Properties predicted by machine learning for materials that may not exist

[ML-r2SCAN meta-GGA] Mg2GaPN4 [Pmn2_1]: mh = 1.62 m₀
[ML-r2SCAN meta-GGA] Ra5Er8Zn4O21 [I4/m]: mh = 1.64 m₀
[ML-r2SCAN meta-GGA] Nd8IrW3S4O24 [P1]: mh = 12.4 m₀
[ML-r2SCAN meta-GGA] Li2NiO2 [Immm]: mh = 3.3 m₀
[ML-r2SCAN+rVV10] AlCdCl5 [Cmm2]: mh = 4.5 m₀
[ML-r2SCAN meta-GGA] Sc2In2WN6 [C2/m]: mh = 0.71 m₀
[ML-r2SCAN meta-GGA] C11H16N2O2S [Pc]: mh = 9.4 m₀
[ML-r2SCAN+rVV10] K2LiRuCl6 [P-3m1]: mh = 6.2 m₀
[ML-r2SCAN meta-GGA] SrYAuSe2S [Cmcm]: mh = 0.71 m₀
[ML-HSE06 with spin-orbit coupling where it matters, averaged at 300 K, over all directions] CaGaAlTe4 [I-4], carriers: holes: HSE06 mean hole effective mass mh* = 0.80 m₀
[ML-r2SCAN meta-GGA] Bi2NiGeO6 [Pnnm]: mh = 2.46 m₀
[ML-r2SCAN meta-GGA] Ca4Ti9Sn8O32 [R32]: mh = 2.52 m₀
[ML-r2SCAN meta-GGA] C7H5NO5Pb [P2_1/c]: mh = 4.2 m₀
[ML-r2SCAN, averaged at 300 K, over all directions] Y3Sc5O12 [Ia-3d]: average effective mass of holes = 3.3 m₀
[ML-r2SCAN+rVV10, without spin-orbit coupling, averaged at 300 K, over all directions] NaP7 [I41/acd]: average effective mass of holes = 2.86 m₀
[ML-r2SCAN+rVV10] C8H16N2CoTe2 [C2/c]: mh = 9.5 m₀
[ML-r2SCAN+rVV10] CaCdIn4Se4S4 [F-43m]: mh = 1.74 m₀
[ML-r2SCAN+rVV10] AuCl3 [P6_122]: mh = 3.7 m₀
[ML-r2SCAN+rVV10] C22H12Br2 [P2_1/c]: mh = 3.2 m₀
[ML-r2SCAN+rVV10] ScC6H8O4·2H2O [P-1]: mh = 10.3 m₀
[ML-r2SCAN+rVV10] TiGeTe4 [Cmc2_1]: mh = 0.54 m₀
[ML-r2SCAN+rVV10] HgCdPCl [Pmma]: mh = 0.70 m₀
[ML-r2SCAN+rVV10] C4H3AgN2O [P2_1/c]: mh = 3.17 m₀
[ML-r2SCAN+rVV10] Ba4Sr8Tb6Mg9S30 [Cmc2_1]: mh = 1.78 m₀